# Output of a DFT surrogate for known or invented materials

AlGaN₂ (0001)/Hf₂Ga interface
functional: ML-r2SCAN with HSE06 band edges
remark: this method failed a lab check
Schottky barrier to the conduction band: 0.7 eV

Nb2 O9 Ra4 [P6₃/m], neutral O vacancy, O-rich limit
functional: ML-r²SCAN
ΔEf: 5.8 eV

Ru2ZnAu7 [R-3m]
functional: ML-r²SCAN
bulk modulus B0: 161 GPa

Sm4Zr6Co17Sn3B3Se6 [R3m]
functional: ML-r²SCAN
bulk modulus B0: 137 GPa

C₉H₁₁ClN₄ [P1̄]
functional: ML-HSE
estimated band-gap energy: 4.0 eV

a-Ge₁₅Si₆S₇₉
functional: ML-r2SCAN with HSE06's shift
remark: a learned potential made the glass; this method failed a lab check
estimated Tauc gap: 2.4 eV

Al1 Au1 C2 Nb4 [P6̄m2]
functional: ML-r²SCAN
shear modulus: 98 GPa

N1 Sc6 Zr2 (111̄) [C2/c]
functional: ML-r²SCAN
electron work function: 3.4 eV

Si (111)/V₂B₃ interface, with Be segregation
functional: ML-r2SCAN with HSE06 band edges
remark: this method failed a lab check
Schottky barrier to the conduction band: 0.6 eV

ML GaS supported on Nb (110)
functional: ML-r2SCAN+rVV10
unrelaxed work of separation W_sep: 4.6 J m-2

ordered NbBr₀.₅Cl₁.₅O [P1̄]
functional: ML-r2SCAN+D4
bulk modulus B0: 25 GPa

amorphous 71SiO₂–25.8Al₂O₃–3.2Sc₂O₃ (mol%)
functional: ML-r²SCAN
remark: a learned potential made the glass
estimated band gap including tail states: 4.4 eV

Ge (111)/YSi interface
functional: ML-r2SCAN with HSE06 band edges
remark: this method failed a lab check
Schottky barrier to the conduction band: 0.5 eV

Ca2Rh3As4 [Fmmm]
functional: ML-r²SCAN
estimated band-gap energy: 0.0 eV

GdB6 on AlN(10-10)
functional: ML-r2SCAN with HSE06 band edges
remark: this method failed a lab check; 4f levels left out
Schottky barrier to the conduction band: 2.3 eV

ZnₓMg₁₋ₓTe (x = 0.0625)/CdₓMg₁₋ₓTe (x = 0.6875) heterojunction grown on MgS₀.₃₁₂₅Te₀.₆₈₇₅(001)
functional: ML-HSE06 + spin-orbit coupling
remark: this method failed a lab check
VBO (first layer − the second layer): -0.5 eV

film of ZnSe (110) on SnS (100)
functional: ML-r2SCAN+rVV10
remark: this method failed a lab check
work of separation per unit area: 0.3 J m-2

I1 K2 Ni4 O11 V1 [P6₃mc]
functional: ML-HSE
estimated band-gap energy: 3.0 eV

Cu1 F4 Sb4 Se8 Sr3 [P1]
functional: ML-DD-r2SCANH with spin-orbit coupling
estimated band-gap energy: 1.0 eV

Sn1 Sr2 [Pnma], Tb atom occupying a Sr lattice site
functional: ML-HSE
remark: further charges may be stable; 4f levels left out
E(+1/0) - E_VBM: 0.6 eV

amorphous Ca60La32Ge8 oxide
functional: ML-r2SCAN with HSE06's shift
remark: a learned potential made the glass; this method failed a lab check
estimated Tauc gap: 4.6 eV

amorphous 50Al₂O₃–28.6Y₂O₃–10.7TiO₂–10.7SiO₂ (mol%)
functional: an ML model of a learned potential
volumetric mass density: 3.8 g cm⁻³

Ba1 In3 Rh1 Sr1 Zr1 [Amm2]
functional: ML-r²SCAN
bulk modulus B0: 48 GPa

Br4 I2 Pt1 Rb2 [I4/mmm]
functional: ML-r2SCAN+rVV10
electron band mass: 0.3 m_e